SrLi₂Mg₂GaF₁₁ in P-1, Te(F) by ML-HSE06 hybrid DFT (remark: further charges may be stable) → (+/0) defect level above the top of the valence band 4.35 eV
EuBr₂ (europium bromide) in Fm-3m, La(Eu) by ML-PBE0 (remark: further charges may be stable) → (+/0) defect level above the top of the valence band 3.31 eV
Ba₈Mn₈O₂₁ (barium manganese oxide) in C2, Mnᵢ by ML-HSE06 hybrid DFT (remark: further charges may be stable) → (+/0) defect level above the top of the valence band 2.33 eV
Al₂TiO₅ (aluminum titanium oxide) in Cmcm, Br(O) by ML-r2SCAN with HSE06 band edges (remark: further charges may be stable) → (+/0) defect level above the top of the valence band 3.90 eV
CdMgSbF in P4/nmm, V(F) by ML-HSE06 hybrid DFT (remark: further charges may be stable) → (+/0) defect level above the top of the valence band 0.63 eV
Sr₂Ti₄O₉F₂ in C2/m, Ag(Ti) by ML-HSE06 hybrid DFT (remark: further charges may be stable) → (+/0) defect level above the top of the valence band 0.69 eV
CuSCN in R3m, Liᵢ by ML-DD-RSH-CAM (remark: further charges may be stable) → (+/0) defect level above the top of the valence band 3.13 eV
MgCO3 in R-3c, Cl on O's site by ML-HSE06 hybrid DFT (remark: further charges may be stable) → (+/0) defect level above the top of the valence band 4.79 eV
Cd3ZnS4 in P-43m, Pr on Cd's site by ML-HSE06 hybrid DFT (remark: further charges may be stable; 4f levels left out) → (+/0) defect level above the top of the valence band 2.34 eV
SnGe₄Te₄Se in R3m, Sb(Ge) by ML-HSE06 hybrid DFT (remark: further charges may be stable) → (+/0) defect level above the top of the valence band 0.55 eV
TiO₂ (titanium oxide) in P4₂/mnm, F(O) by ML-r2SCAN with HSE06 band edges (remark: further charges may be stable) → (+/0) defect level above the top of the valence band 3.18 eV
HgGa4As4Se in R3m, Fe on Ga's site by ML-r2SCAN+rVV10 with HSE06 band edges (remark: further charges may be stable) → (+/0) defect level above the top of the valence band 0.02 eV
HgSiSbP in Cc, V(Sb) by ML-DD-RSH-CAM (remark: further charges may be stable) → (+/0) defect level above the top of the valence band 0.15 eV
Al3Cd4InAs4Se4 in R3m, Al on Cd's site by ML-HSE06 hybrid DFT (remark: further charges may be stable) → (+/0) defect level above the top of the valence band 1.47 eV
AuAl₃N₄ (gold aluminum nitride) in Cm, Alᵢ by ML-HSE06 hybrid DFT (remark: further charges may be stable) → (+/0) defect level above the top of the valence band 1.73 eV
CuAlZrS₄ (copper aluminum zirconium sulfide) in P4₁22, V(Al) by ML-r2SCAN+rVV10 with HSE06 band edges (remark: further charges may be stable) → (+/0) defect level above the top of the valence band 0.32 eV
intermetallic Ba₃Sn₂ in P4₃2₁2, Sb(Sn) by ML-r2SCAN with HSE06 band edges (remark: further charges may be stable) → (+/0) defect level above the top of the valence band 0.66 eV
TaI₂Cl₂ in Immm, Hᵢ by ML-r2SCAN+rVV10 with HSE06 band edges (remark: further charges may be stable) → (+/0) defect level above the top of the valence band 1.13 eV
Zn₄TeSe₃ in P-43m, Cr(Zn) by ML-HSE06 hybrid DFT (remark: further charges may be stable) → (+/0) defect level above the top of the valence band 0.27 eV
LaBiCu₂O₂Se₂ in P4mm, Ni(Cu) by ML-r2SCAN with HSE06 band edges (remark: further charges may be stable) → (+/0) defect level above the top of the valence band 0.69 eV
CuMgVO₄ (copper magnesium vanadium oxide) in Cmcm, Au(O) by ML-r2SCAN with HSE06 band edges (remark: further charges may be stable) → (+/0) defect level above the top of the valence band 1.05 eV
zircon-type HfSiO₄, Al(Si) by ML-DD-RSH-CAM (remark: further charges may be stable) → (+/0) defect level above the top of the valence band 0.86 eV
AlB₃O₆ in C2/m, V(O) by ML-HSE06 hybrid DFT (remark: further charges may be stable) → (+/0) defect level above the top of the valence band 3.09 eV
Ga₃AsS₃ in Pmm2, V(S) by ML-r2SCAN+rVV10 with HSE06 band edges (remark: further charges may be stable) → (+/0) defect level above the top of the valence band 0.39 eV
Y₃ScO₆ (yttrium scandium oxide) in Cmc2₁, Zr(Y) by ML-r2SCAN with HSE06 band edges (remark: further charges may be stable) → (+/0) defect level above the top of the valence band 4.61 eV
N in Fd-3m, Nᵢ by ML-r2SCAN with HSE06 band edges (remark: further charges may be stable) → (+/0) defect level above the top of the valence band 2.49 eV
HgCoSe₂ (mercury cobalt selenide) in Pna2₁, Se(Hg) by ML-HSE06 hybrid DFT (remark: further charges may be stable) → (+/0) defect level above the top of the valence band 0.31 eV
Ag₂Mo₂O₇ (silver molybdenum oxide) in P-1, F(O) by ML-r2SCAN with HSE06 band edges (remark: further charges may be stable) → (+/0) defect level above the top of the valence band 2.22 eV
ZnGeAs₂ in I-42d, Ir(Zn) by ML-HSE06 hybrid DFT (remark: further charges may be stable) → (+/0) defect level above the top of the valence band 0.42 eV
W3S2Se4 in P-6m2, Se on W's site by ML-r2SCAN+rVV10 with HSE06 band edges (remark: further charges may be stable) → (+/0) defect level above the top of the valence band 0.24 eV
CaPbO3 in P-1, Ca on O's site by ML-r2SCAN with HSE06 band edges (remark: further charges may be stable) → (+/0) defect level above the top of the valence band 2.09 eV
BaLuZnB2AsO5 in R-3m, O vacancy by ML-r2SCAN with HSE06 band edges (remark: further charges may be stable) → (+/0) defect level above the top of the valence band 1.08 eV